Machine-learning estimates, not calculations

Pm-3m Ni3Si(111) on P63mc KSnAs(10-10) by ML-r2SCAN+rVV10 (remark: this method failed a lab check: work of separation) -> work per unit area to separate the interface into two free surfaces 1.4 J/m2
AlB2-type YSi2(11-20) on hexagonal MgB2(10-10) by ML-r2SCAN+rVV10 -> work per unit area to separate the interface into two free surfaces 2.7 J/m2
film of Tl(0001) on cubic perovskite-type KTaO3(110) by ML-r2SCAN+rVV10 (remark: this method failed a lab check: a work of adhesion's change between two substrates) -> reversible work per unit area to separate the interface into two free surfaces 0.6 J/m2
orthorhombic ZrTe5(010) on trigonal Nd2O2Se(0001) by ML-r2SCAN+rVV10 (remark: this method failed a lab check: work of separation) -> work per unit area to separate the interface into two free surfaces 0.4 J/m2
P6/mmm YGa2(10-11) on Pm-3m ZrRh3(100) by ML-r2SCAN+rVV10 -> work per unit area to separate the interface into two free surfaces 4 J/m2
tetragonal ZrSiS(001) on hexagonal MoS2(0001) by ML-r2SCAN+rVV10 (remark: this method failed a lab check: work of separation) -> work per unit area to separate the interface into two free surfaces 0.3 J/m2
film of Ag(001) on δ-MoN-type MoN(0001) by ML-r2SCAN+rVV10 (remark: this method has passed no lab check, and failed one on pairs that react) -> reversible work per unit area to separate the interface into two free surfaces 1.9 J/m2
cubic InP(110) on rhombohedral RbHoSe2(10-14) by ML-r2SCAN+rVV10 -> work per unit area to separate the interface into two free surfaces 0.6 J/m2